These calculated values have been blurred a little, so none is exact

## polar orthorhombic hafnia (Pca2$_1$), Va$_\text{O}$–Ti$_\text{Hf}$ pair
approximate HSE06 results
binding energy E$_b$ (E$_F$ at midgap, positive if bound): 0.94 eV

## monoclinic gallium(III) oxide, Fe$_\text{Ga}$–Cl$_\text{O}$ pair
approximate HSE06 results
binding energy E$_b$ (Cl$_\text{O}^{+}$ + Fe$_\text{Ga}^{0}$ → (Cl$_\text{O}$–Fe$_\text{Ga}$)$^{+}$, positive if bound): -0.3 eV

## 4H-silicon carbide, Be$_\text{Si}$–As$_\text{Si}$ pair
approximate HSE06 results
remark: at or just beyond a band edge in HSE06
charge-state transition level (+/0) referenced to the VBM: 0.27 eV

## theta-aluminum oxide, Va$_\text{Al}$–N$_\text{O}$ pair
approximate HSE06 results
remark: N_O–v_Al can rearrange into a lower defect
binding energy E$_b$ (N$_\text{O}^{0}$ + Va$_\text{Al}^{2-}$ → (N$_\text{O}$–Va$_\text{Al}$)$^{2-}$, positive if bound): 0.88 eV